Rough figures, taken from calculations and perturbed at random

{"compound": "β-gallia", "space_group": "C2/m", "system": "(C_O + Fe_Ga) complex", "method": "approximate HSE", "Eb (> 0 is attractive) for C_O⁺ + Fe_Ga⁰ → (C_O–Fe_Ga)⁺ [eV]": 0.56}
{"compound": "monoclinic zirconium oxide", "space_group": "P21/c", "system": "point defect Ba_Zr", "method": "approximate HSE", "remark": "the host may rearrange around Ba_Zr(+1); a lower state of Ba_Zr(+1) may be missing; the host may rearrange around Ba_Zr(0)", "(+/0) defect level below the bottom of the conduction band [eV]": 4.84}
{"compound": "m-hafnium dioxide", "system": "(Ba_Hf + Sn_Hf) complex", "method": "approximate HSE", "Eb (> 0 is attractive) for Ba_Hf²⁻ + Sn_Hf⁰ → (Ba_Hf–Sn_Hf)²⁻ [eV]": 0.51}
{"compound": "diamond-cubic Ge", "space_group": "Fd-3m", "system": "C on Ge's site next to a vacancy of Ge", "method": "approximate HSE", "(-/2-) defect level above the top of the valence band [eV]": 0.14}
{"compound": "diamond cubic elemental silicon", "space_group": "Fd-3m", "system": "(N_Si + V_Si) complex", "method": "approximate HSE", "Eb (> 0 is attractive) for p-type limit, EF = Ev [eV]": 1.75}
{"compound": "wurtzite AlN", "space_group": "P63mc", "system": "Zr on Al's site next to a vacancy of Al", "method": "approximate HSE", "(+/0) defect level above the top of the valence band [eV]": 0.93}
{"compound": "wurtzite beryllium monoxide", "system": "migration of the Cd_Be–V_Be pair, q = -2", "method": "approximate r²SCAN", "migration barrier in the (0 0 1) plane [eV]": 2.43}
{"compound": "zinc-blende GaAs", "space_group": "F-43m", "system": "Si on As's site next to a vacancy of As", "method": "approximate HSE", "(2+/0) defect level above the top of the valence band [eV]": 0.7}
{"compound": "bixbyite scandium(III) oxide", "system": "Zn interstitial migration, q = +2", "method": "approximate r²SCAN", "3D migration barrier [eV]": 1.15}
{"compound": "h-boron nitride", "space_group": "P63/mmc", "system": "(C_N + V_N) complex", "method": "approximate HSE", "remark": "C_N–v_N(-1) has rearranged away from the named sites; at or just beyond a band edge in HSE06", "(-/2-) defect level above the top of the valence band [eV]": 5.87}
{"compound": "zincblende indium monophosphide", "space_group": "F-43m", "system": "(H_i + H_i) complex", "method": "approximate HSE", "Eb (> 0 is attractive) for neutral pair from neutral constituents [eV]": 2.21}
{"compound": "4H-carborundum", "space_group": "P63mc", "system": "(C_Si + H_i) complex", "method": "approximate HSE", "Eb (> 0 is attractive) for C_Si⁰ + H_i⁻ → (C_Si–H_i)⁻ [eV]": 1.12}
{"compound": "CuAu-I ordered GaInAs2", "space_group": "P-4m2", "system": "(Si_In + V_Ga) complex, alloy with ordered site occupancy", "method": "approximate HSE", "remark": "Si_In–v_Ga(0) may not be converged; Si_In–v_Ga can rearrange into a lower defect; v_Ga can rearrange into a lower defect", "Eb (> 0 is attractive) for Si_In⁺ + V_Ga⁻ → (Si_In–V_Ga)⁰ [eV]": 0.03}
{"compound": "hcp elemental ruthenium", "system": "migration of the Ga_Ru–V_Ru pair", "method": "approximate r²SCAN", "3D migration barrier [eV]": 2.22}
{"compound": "C", "space_group": "Fd-3m", "system": "Be migration by the interstitial mechanism, diamond-cubic, charge +2", "method": "approximate r²SCAN", "3D migration barrier [eV]": 1.22}
{"compound": "ZrSiO4", "space_group": "I41/amd", "system": "vacancy of Zr next to interstitial H", "method": "approximate HSE", "remark": "the host may rearrange around v_Zr–H_i(+2); a lower state of v_Zr–H_i(+2) may be missing; the host may rearrange around v_Zr(+1); a lower state of v_Zr(+1) may be missing", "Eb (> 0 is attractive) for V_Zr⁺ + H_i⁺ → (V_Zr–H_i)²⁺ [eV]": 1.58}